crystal & symmetry & case & method & ionisation energy [eV] \\
\hline
orthorhombic LaGeP₃ & #33 & (110) facet & ML-r²SCAN & 4.33 \\